1. MgIn2SiAs4 (space group No. 2): ML-r²SCAN shear modulus μ 29 GPa
2. KRbSiF6 (space group No. 19): ML-r²SCAN shear modulus μ 12 GPa
3. Sc2H4Br (space group R-3m): ML-r²SCAN+rVV10 shear modulus μ 37 GPa
4. Li2Fe2Si3O10 (space group No. 1): ML-r²SCAN+U shear modulus μ 27 GPa